Formula  Space group  Case  Method  Remark  Result
Rb2PO3  C2/m  -  ML-DFT (r2SCAN)  -  shear modulus G 13.6 GPa
Ga3PTe3  Cc  P-on-Te antisite (P(Te))  ML-r2SCAN with HSE06 band edges  further charges may be stable  transition level ε(+/0) measured from the VBM 0.01 eV
CuAlSi2O6  C2/c  -  ML-DFT (r2SCAN)  without LO-TO splitting  top zone-centre optical mode 1121 cm^-1
ordered Hf0.75Zr2.25Sb0.75P0.25  P2  -  ML-DFT-PBEsol  -  formation energy from the elements -0.63 eV per atom
non-crystalline Hf0.97La0.03O1.985  -  -  ML-r2SCAN+rVV10  a learned potential made the glass  per-atom formation energy -3.73 eV per atom
Al2SiS  I-42d  -  ML-r2SCAN+rVV10  without LO-TO splitting  top zone-centre optical mode 475 cm^-1
MgAs2O6  C2/c  at 300 K  ML-DFT (r2SCAN)  -  isotopically pure lattice thermal conductivity 4.2 W m-1 K-1
indium monoselenide (0001) [P63/mmc] covered by dicobalt boride (101)  -  -  ML-r2SCAN+rVV10  this method failed a lab check  W_sep 0.98 J/m2
Al6Zn2Ag2Mo4WO22  P-1  -  ML-hybrid DFT (HSE06)  -  estimated band gap 1.55 eV
ZrZnAs2 (001) surface  Pmmn  -  ML-DFT (r2SCAN)  -  WF 4.87 eV
KNb0.5Sb0.5O3/KTa0.5Nb0.5O3 heterostructure on K0.5Ag0.5Ta0.75Sb0.25O3(001)  -  -  an ML model of a dielectric-dependent hybrid+SOC  this method failed a lab check  conduction band offset ΔEc (positive if lower in the first layer) -0.97 eV
Amm2 BaTiO3(010) on C2/c BiVO4(010)  -  -  ML-r2SCAN+rVV10  this method failed a lab check  W_sep 1.45 J/m2
CaBi2O4  C2/c  N incorporated on the O sublattice (N(O)), Δμ at the growth limit of lowest defect ΔHf  ML-r2SCAN with HSE06 band edges  further charges may be stable  energy of defect formation with the Fermi level at the gap centre 3.30 eV
MnPt3Al (110) surface  P4  -  ML-DFT-PBEsol  -  WF 4.88 eV
La3N4  R-3  -  ML-DFT (r2SCAN)  -  estimated band gap 0.00 eV
Zn3Cd3Hg6Se4S8  Pmma  -  ML-hybrid DFT (HSE06)  -  high-frequency dielectric constant 6.72
Y2MnBBi  C2  -  ML-DFT (r2SCAN)  -  ħω_p 1.66 eV
amorphous SiO2/HfO2 with an oxide layer of 75% Zr and 25% Li  -  -  ML-DFT (r2SCAN)  a learned potential made the glass; this method failed a lab check; the HfO2 is largely crystalline  change in threshold voltage -0.362 V
Pt9O8  Fm-3m  -  ML-DFT (r2SCAN)  -  ħω_p 2.60 eV
HgGaAlGeP4  Pc  (100) surface  ML-DFT (r2SCAN)  -  surface energy 0.71 J/m2
Fe3TcO8  C2  -  ML-DFT (r2SCAN)  -  formation energy from the elements -1.47 eV per atom
amorphous Al14Se86  -  -  ML-hybrid DFT (HSE06)  a learned potential made the glass  estimated energy gap excluding band tails 2.05 eV
C14H26N2O8  C2  at 300 K  ML-r2SCAN+rVV10  -  isotopically pure lattice thermal conductivity 1.84 W m-1 K-1
Sr2SbTaO6  Fm-3m  Ta-on-Sr antisite (Ta(Sr)), Δμ at the growth limit of lowest defect ΔHf  ML-r2SCAN with HSE06 band edges  further charges may be stable  energy of defect formation with the Fermi level at the gap centre 4.00 eV
potassium bromide (100) on Cu2CdGeTe4(001)  -  -  ML-r2SCAN+rVV10 with HSE06 band edges  -  valence band offset ΔEv (positive if lower in the substrate) -2.62 eV
two-layer TaPd2Se2  -  -  ML-r2SCAN+rVV10  this method failed a lab check  work of separation W_sep 0.383 J/m2
Li7ScCd3Si4Mo  P21  -  ML-r2SCAN+rVV10  -  formation energy from the elements -0.28 eV per atom
hafnium(0001) on top of Hf-terminated strontium hafnate (101)  -  -  ML-r2SCAN+rVV10 with HSE06 band edges  -  Ec − EF at the interface 1.67 eV
CoZn2O4  I41/amd  -  ML-hybrid DFT (HSE06)  -  high-frequency dielectric constant 5.58
hexagonal niobium nitride (10-11) covered by nickel diantimonide (010)  -  -  ML-r2SCAN+rVV10  this method failed a lab check  W_sep 2.49 J/m2
Fe5TiSi2  P-4m2  -  ML-hybrid DFT (HSE06)  -  estimated band gap 0.00 eV
Cu(BBa4)Ba2  C2/m  -  ML-r2SCAN+rVV10  -  formation energy from the elements 0.07 eV per atom